# Approximate values from a learned model for real and hypothetical materials

Within ML-r2SCAN+U and HSE06, hexagonal Ca2Mo3O8 [P6_3mc] is found to have an electronic permittivity of 4.61. Within ML-r2SCAN, LiCdBeAlS4 [P1] is found to have an electronic permittivity by r2SCAN of 4.68. Within ML-HSE06, VNbO3C [Pca21] is found to have an electronic permittivity of 8.4. orthorhombic ScGa3Rh4O12 [Cmc2_1] was studied in ML-r2SCAN, where its electronic permittivity equals 6.51. Within ML-r2SCAN, monoclinic Y2ZnF8 [C2] is found to have an electronic permittivity of 2.28. monoclinic Y2ZrO5 [C2/c] was studied in ML-r2SCAN+U and HSE06, where its electronic permittivity equals 3.88. Within ML-HSE06, orthorhombic lithium perchlorate (LiClO4) [Cmcm] is found to have an electronic permittivity of 2.34. hexagonal actinium bromide (AcBr3) [P6_3/m] was studied in ML-r2SCAN and r2SCAN+rVV10, where its electronic permittivity equals 3.77. Within ML-r2SCAN, orthorhombic Nb2Mo2O11 [Imm2] is found to have an electronic permittivity of 5.11. ZnAlSiO4(OH) [P212121] was studied in ML-HSE06, where its electronic permittivity equals 2.93. NiSnTaO6 [P42nm] was studied in ML-PBEsol+U, where its electronic permittivity equals 8.7. monoclinic FeReF6 [C2/m] was studied in ML-r2SCAN+U and HSE06, where its electronic permittivity equals 2.38.